Surrogate-model predictions

crystal  method  remark  result
Fm-3m Au(110) on I4/mcm Co2B(101)  ML-estimated r²SCAN+rVV10  -  interface separation energy 2.97 J/m²
orthorhombic YF3(101) with a rhombohedral RbLaSe2(0001) overlayer  ML-estimated r²SCAN+rVV10  -  interface separation energy 0.25 J/m²
β-Mo2N(100) with a hexagonal Hf5Si3(10-11) overlayer  ML-estimated r²SCAN+rVV10  -  interface separation energy 3.51 J/m²
P63/mmc BN(0001) on Pnma BaSi2O5(100)  ML-estimated r²SCAN+rVV10  -  interface separation energy 0.3 J/m²
tetragonal Ba2OTe(001) with a cubic MnO(100) overlayer  ML-estimated r²SCAN+rVV10  -  interface separation energy 0.58 J/m²
β′-TaRu(110) with a rhombohedral Ti2O3(0001) overlayer  ML-estimated r²SCAN+rVV10  -  interface separation energy 2.82 J/m²
orthorhombic TiGe2(111) with a cubic VH2(111) overlayer  ML-estimated r²SCAN+rVV10  -  interface separation energy 1.77 J/m²
rhombohedral AgScO2(0001) with a cubic ZrOS(110) overlayer  ML-estimated r²SCAN+rVV10  -  interface separation energy 1.13 J/m²
β-Mn-type Mo3Al2C(100) with a rock-salt PaN(100) overlayer  ML-estimated r²SCAN+rVV10  -  interface separation energy 3.17 J/m²
cubic MnO(100) with a B2 ErMg(110) overlayer  ML-estimated r²SCAN+rVV10  this method failed a lab check: work of separation  interface separation energy 1.93 J/m²
orthorhombic YGe(010) with a FeB-type ZrGe(001) overlayer  ML-estimated r²SCAN+rVV10  -  interface separation energy 2.12 J/m²
orthorhombic Sr2Ge(010) with a L10 NbIr(100) overlayer  ML-estimated r²SCAN+rVV10  this method failed a lab check: work of separation  interface separation energy 2.94 J/m²
half-Heusler LiAlSi(100) with a hexagonal Na3As(0001) overlayer  ML-estimated r²SCAN+rVV10  -  interface separation energy 1.29 J/m²
Pnma PbBr2(100) on Imm2 SrSi6N8(100)  ML-estimated r²SCAN+rVV10  -  interface separation energy 1.28 J/m²
tetragonal TiAl3(001) with an anti-ThCr2Si2-type La2BiO2(103) overlayer  ML-estimated r²SCAN+rVV10  -  interface separation energy 1.84 J/m²
trigonal SiO2(10-11) with a tetragonal BaHI(001) overlayer  ML-estimated r²SCAN+rVV10  -  interface separation energy 0.54 J/m²
tetragonal MgF2(100) with a cubic CdSe(100) overlayer  ML-estimated r²SCAN+rVV10  -  interface separation energy 0.27 J/m²
Sn-terminated 211 MAX-structured Ti2SnC(0001) covered by Hf(0001)  ML-estimated r²SCAN+rVV10  this method has passed no lab check, and failed one on pairs that react  work of interfacial separation per unit area 3.43 J/m²
P6/mmm ThNi2(10-10) on C2/c Ta2O5(110)  ML-estimated r²SCAN+rVV10  this method failed a lab check: work of separation  interface separation energy 2.11 J/m²
MAX-phase Ti2GaN(0001) with an orthorhombic ScGe(010) overlayer  ML-estimated r²SCAN+rVV10  -  interface separation energy 3.04 J/m²
fcc Au(100) with an orthorhombic TiSi(110) overlayer  ML-estimated r²SCAN+rVV10  -  interface separation energy 2.66 J/m²
cubic Ir(100) with a hexagonal PtSn(10-11) overlayer  ML-estimated r²SCAN+rVV10  -  interface separation energy 3.73 J/m²
hexagonal SrCuAs(0001) with a D03 LaMg3(110) overlayer  ML-estimated r²SCAN+rVV10  this method failed a lab check: work of separation  interface separation energy 1.39 J/m²
tetragonal BaO2(110) with an ε-GaSe(0001) overlayer  ML-estimated r²SCAN+rVV10  -  interface separation energy 0.32 J/m²